Estimated by a model fitted to DFT

| formula | space group | case | functional | remark | result |
|---|---|---|---|---|---|
| α-quartz SiO2 | - | complex of the Lu-on-Si substitution and interstitial O at nearest-neighbour separation | ML-estimated HSE06 | shallow levels aren't counted | energy of the -1/-3 transition below the conduction band bottom 2.67 eV |
| MgO | Fm-3m | Ni_Mg-Be_i complex | ML-estimated HSE06 | shallow levels aren't counted | +3/+2 thermodynamic level below the CBM 6.33 eV |
| silicon | - | Pd on the Si sublattice adjacent to the F-on-Si substitution | ML-estimated HSE06 | shallow levels aren't counted | transition level below conduction band (+1/0) 0.5 eV |
| 3C-SiC | - | V_Si-F_i pair | ML-estimated HSE06 | shallow levels aren't counted | transition level below conduction band (+1/0) 1.73 eV |
| polar orthorhombic HfO2 | - | complex of Fe substituting for Hf and substitutional Ta on the Hf sublattice | ML-estimated HSE06 | shallow levels aren't counted | -3/-5 thermodynamic level below the CBM 0.54 eV |
| diamond-cubic Ge | - | Co_i defect directly beside the Co interstitial | ML-predicted HSE06 | shallow levels aren't counted | depth of the +2/0 level below the CBM 0.09 eV |
| zinc-blende InP | - | nearest-neighbor pair of an O_P substitution and a Ga_P substitution | ML-estimated HSE06 | shallow levels aren't counted | transition level below conduction band (+2/+1) 1.1 eV |
| cubic Sc2O3 | Ia-3 | As on O's site next to a vacancy of O | estimated HSE06 | shallow levels aren't counted | energy of the +3/+1 transition below the conduction band bottom 3.6 eV |
| wurtzite AlN | - | Mn at a site normally held by Al and substitutional Te on the N site on neighbouring sites | surrogate HSE06 | shallow levels aren't counted | distance of the +2/+1 level below the conduction band 4.59 eV |
| CaF2 | Fm-3m | Na on Ca's site next to Nb on Ca's site | surrogate HSE06 | shallow levels aren't counted | ε(0/-1) measured down from the conduction band edge 1.79 eV |
| beta-Si3N4 | P63/m | one Ti atom in place of a host Si atom and Sn substituting for Si on neighbouring sites | surrogate HSE06 | shallow levels aren't counted | charge transition level (0/-1) below the conduction band minimum 2.21 eV |
| quartz-type GeO2 | - | As_Ge-C_O complex | ML-estimated HSE06 | shallow levels aren't counted | transition level below conduction band (+2/+1) 3.97 eV |
| β-Ga2O3 | C2/m | Al on Ga's site next to interstitial vanadium (V, which isn't a vacancy) | ML-estimated DFT-HSE06 | shallow levels aren't counted | trap depth Ec − Et (+/0) 0.23 eV |
| monoclinic ZrO2 | - | Ba on Zr's site next to Mo on Zr's site | surrogate HSE06 | shallow levels aren't counted | transition level below conduction band (+2/0) 4.1 eV |
| zinc-blende ZnS | - | 1NN complex of Fe substituting for Zn with In at a site normally held by Zn | ML-HSE06 | shallow levels aren't counted | E_C − ε(+1/0) 0.42 eV |
| HfZrO4 | Pc | Re substituting for Zr and Ti substituting for Zr on neighbouring sites, an ordered alloy | surrogate HSE06 | shallow levels aren't counted | E_C − ε(+4/+3) 5.47 eV |
| wurtzite GaN | P63mc | Ca_Ga-Ta_Ga complex | estimated HSE06 | shallow levels aren't counted | distance of the +1/0 level below the conduction band 0.21 eV |
| A-type La2O3 | - | one Al atom in place of a host La atom paired with C substituting for O at nearest-neighbour distance | ML-predicted HSE06 | shallow levels aren't counted | +4/+2 level below the conduction band minimum 2.28 eV |
| bulk 2H-WSe2 | - | Sn_W-Ta_W pair | estimated HSE06 | shallow levels aren't counted | ε(-1/-2) measured down from the conduction band edge 0.71 eV |
| cubic diamond (C) | - | first-neighbour pair formed by one As atom in place of a host C atom and interstitial O | ML-estimated HSE06 | shallow levels aren't counted | energy of the +1/-1 transition below the conduction band bottom 2.61 eV |
| wurtzite BeO | - | B_Be-Na_i complex | ML-estimated HSE06 | shallow levels aren't counted | distance of the +2/0 level below the conduction band 3.45 eV |
| zircon (ZrSiO4) | - | complex of Sn on the Zr sublattice and Ta on the Zr sublattice at nearest-neighbour separation | ML-HSE06 | shallow levels aren't counted | energy of the +1/-1 transition below the conduction band bottom 1.81 eV |
| CuAu-I ordered InGaAs2 | - | Si on the In sublattice in the first coordination shell of substitutional F on the As site, an ordered alloy | ML-estimated HSE06 | shallow levels aren't counted | transition level below conduction band (+3/+1) 0.48 eV |
| α-Al2O3 | - | complex of a W atom occupying an Al site and a K atom at an interstitial site | ML-estimated HSE06 | shallow levels aren't counted | distance of the -1/-2 level below the conduction band 0.86 eV |